ML estimates (not first-principles results).

[ML-r²SCAN] Au₆GeY (R3̄m, No. 166): E_form = -0.28 eV/atom